Values estimated by a neural network for real and hypothetical materials:

formula	functional	remark	density [g/cm³]
a-ZrO₂–WO₃–Y₂O₃–La₂O₃ (69.6 mol% ZrO₂, 19.9 mol% WO₃, 5.5 mol% Y₂O₃, 5 mol% La₂O₃)	ML-r²SCAN+rVV10	a learned potential made the glass	5.9
amorphous Ga44Si39In17 oxide	ML-r²SCAN+rVV10	a learned potential made the glass	4.2
amorphous B86Si14 oxide	ML-r²SCAN+rVV10	a learned potential made the glass	2.0
melt-quenched amorphous Hf-Sc-O-N (cation ratio Hf:Sc = 66:34, N/(N+O) = 0.5)	ML-r²SCAN+rVV10	a learned potential made the glass	8.1
amorphous In45Ge26Sn16Zn13 oxide	ML-r²SCAN+rVV10	a learned potential made the glass	6.1
amorphous B65Ag18Pb17 oxide	ML-r²SCAN+rVV10	a learned potential made the glass	4.7
amorphous In59Te24Ni13Si4 oxide	ML-r²SCAN+rVV10	a learned potential made the glass	6.2
a-Te₈₃Sb₉P₄S₄	ML-r²SCAN+rVV10	a learned potential made the glass	5.6
a-ZnO-GeO₂-WO₃ (molar ratio 80:14:6)	ML-r²SCAN+rVV10	a learned potential made the glass	5.6
a-SiO₂-Bi₂O₃ (molar ratio 95.3:4.7)	ML-r²SCAN+rVV10	a learned potential made the glass	2.7
a-Al₂O₃–SiO₂–TiO₂ (30.7 mol% Al₂O₃, 48.4 mol% SiO₂, 20.9 mol% TiO₂)	ML-r²SCAN+rVV10	a learned potential made the glass	2.9
a-Al₀.₆₇Ga₀.₃₃O₁.₃₇N₀.₀₉	ML-r²SCAN+rVV10	a learned potential made the glass	3.9
Fe₃₈Al₂₇Co₂₃Zr₁₂ amorphous alloy	ML-r2SCAN	a learned potential made the glass	6.5
a-Y₂O₃–Li₂O (66 mol% Y₂O₃, 34 mol% Li₂O)	ML-r²SCAN+rVV10	a learned potential made the glass	4.5
amorphous Co54In37Si9	ML-r2SCAN	a learned potential made the glass	8.2
a-In₂O₃-GeO₂ (molar ratio 63.9:36.1)	ML-r²SCAN+rVV10	a learned potential made the glass	6.4
amorphous Si72Zr17B11 oxide	ML-r²SCAN+rVV10	a learned potential made the glass	2.6
amorphous Al76Nb18Hf6 oxide	ML-r²SCAN+rVV10	a learned potential made the glass	4.1
a-SnO₂–In₂O₃–Ga₂O₃–ZnO (54.7 mol% SnO₂, 19.3 mol% In₂O₃, 14 mol% Ga₂O₃, 12 mol% ZnO)	ML-r²SCAN+rVV10	a learned potential made the glass	6.4
a-Al₀.₆₃Zr₀.₂₃Y₀.₀₉Hf₀.₀₅O₁.₀₉N₀.₃₆	ML-r²SCAN+rVV10	a learned potential made the glass	4.4
amorphous W44Si37Al19 oxynitride with 25% N	ML-r²SCAN+rVV10	a learned potential made the glass	5.1
a-B₂O₃–SiO₂–GeO₂ (46 mol% B₂O₃, 39.4 mol% SiO₂, 14.6 mol% GeO₂)	ML-r²SCAN+rVV10	a learned potential made the glass	2.2
a-S₄₄Te₂₉Ge₂₄Sb₃	ML-r²SCAN+rVV10	a learned potential made the glass	3.9
a-SiO₂–BaO–Y₂O₃–B₂O₃ (80.6 mol% SiO₂, 11.8 mol% BaO, 3.8 mol% Y₂O₃, 3.8 mol% B₂O₃)	ML-r²SCAN+rVV10	a learned potential made the glass	2.9
a-Al₀.₈₄Sc₀.₁₆O₀.₈₃N₀.₄₅	ML-r²SCAN+rVV10	a learned potential made the glass	3.2
a-ZnO-Ga₂O₃-In₂O₃ (molar ratio 71:17.4:11.6)	ML-r²SCAN+rVV10	a learned potential made the glass	5.7
a-B₂O₃–BaO–Al₂O₃ (38.8 mol% B₂O₃, 50.7 mol% BaO, 10.4 mol% Al₂O₃)	ML-r²SCAN+rVV10	a learned potential made the glass	3.8
a-SrO–HfO₂–ZrO₂ (55 mol% SrO, 36 mol% HfO₂, 9 mol% ZrO₂)	ML-r²SCAN+rVV10	a learned potential made the glass	6.1
a-In₂O₃-Ga₂O₃-ZnO (molar ratio 41.5:21.1:37.4)	ML-r²SCAN+rVV10	a learned potential made the glass	6.2
amorphous Al68Si29P3	ML-r2SCAN	a learned potential made the glass	3.3
a-La₂O₃-SiO₂ (molar ratio 92.3:7.7)	ML-r²SCAN+rVV10	a learned potential made the glass	6.1
amorphous Zn72W17Si11 oxide	ML-r²SCAN+rVV10	a learned potential made the glass	5.6